LiCa2MgBe4Sb5 in P-1 by ML-r²SCAN -> transverse sound velocity 2.85 km s⁻¹
Sn₆SiP₂La₃ in #12 by ML-r²SCAN -> transverse sound velocity 2.25 km s⁻¹
Gd₂Mg₃Sn₈Ge₂ in #127 by ML-r²SCAN -> transverse sound velocity 1.80 km s⁻¹
Sc6SbAs2Se3 in C2/m by ML-r²SCAN -> transverse sound velocity 3.25 km s⁻¹
Ta₄W₃Ni₆ in #166 by ML-r²SCAN -> transverse sound velocity 2.87 km s⁻¹
V₅B₂S in #140 by ML-r²SCAN -> transverse sound velocity 5.64 km s⁻¹
La₅InTe₄ in #87 by ML-r2SCAN+rVV10 -> transverse sound velocity 2.13 km s⁻¹
Hf₃IrGa₅ in #189 by ML-r²SCAN -> transverse sound velocity 2.59 km s⁻¹